Surrogate-model predictions

1. orthorhombic FeAl6(100)/t-ZrO2(100) junction: ML-predicted r²SCAN+rVV10 (remark: this method failed a lab check: work of separation) interfacial work of separation 1.96 J/m^2
2. cubic LiBr(110)/tetragonal LiOH(001) junction: ML-predicted r²SCAN+rVV10 interfacial work of separation 0.2 J/m^2
3. C2/m TiO(20-1) on Pm-3m ZrIr3(100): ML-predicted r²SCAN+rVV10 interfacial work of separation 4.21 J/m^2
4. hexagonal Hf(10-10)/orthorhombic V3B4(001) junction: ML-predicted r²SCAN+rVV10 interfacial work of separation 4.62 J/m^2
5. P4/mmm TiAlN2(001) [rock salt (100)] on Pm-3m ThRh3(111): ML-predicted r²SCAN+rVV10 interfacial work of separation 2.92 J/m^2
6. Os(0001)/B-terminated aluminium diboride-structured ScB2(11−21) stack: ML-predicted r²SCAN+rVV10 (remark: this method has passed no lab check, and failed one on pairs that react) interfacial work of separation 4.94 J/m^2
7. cubic RuAl(110)/hexagonal AlB2(0001) junction: ML-predicted r²SCAN+rVV10 interfacial work of separation 4.55 J/m^2
8. cubic ZrRu(100)/orthorhombic GeF2(011) junction: ML-predicted r²SCAN+rVV10 (remark: this method failed a lab check: work of separation) interfacial work of separation 3.01 J/m^2